# Output of a DFT surrogate for real and hypothetical materials (not calculations)

ML-r2SCAN meta-GGA run on Mo2O15Si3Sr3 in #35 finished: hole mass = 6.9 m0
ML-r2SCAN meta-GGA run on As6Ba2O11 in #1, (010) facet finished: surface energy γ = 0.27 J/m²
ML-r2SCAN with HSE06 band edges run on GaN(000-1) contacted by Y2C (remark: this method failed a lab check) finished: Schottky barrier to the conduction band = 0.37 eV
ML-r2SCAN meta-GGA run on a-SiO2/a-HfO2 (oxide layer: 75% Y + 25% Ce) (remark: a learned potential made the glass; this method failed a lab check; the HfO2 is largely crystalline) finished: Vth shift = -0.442 V
ML-r2SCAN with HSE06 band edges run on LiSi2N3 in Cmc21, Al on Si's site (remark: further charges may be stable) finished: (-/0) level relative to the valence band maximum = 1.13 eV
ML-HSE06 + SOC run on InxAl1−xAs (x = 0.4375)/Hg0.4375Mg0.5625Se0.8125Te0.1875 heterostructure, coherently strained to (110)-oriented GaSb (remark: this method failed a lab check) finished: VBO (In0.4375Al0.5625As − Hg0.4375Mg0.5625Se0.8125Te0.1875) = 0.59 eV
ML-HSE06 hybrid DFT run on Lu3O6Sc in #36 finished: total (electronic + ionic) dielectric constant = 15.8
ML-r2SCAN+rVV10 run on amorphous Cu37In22La21Mg20 oxide (remark: a learned potential made the glass) finished: E = 89 GPa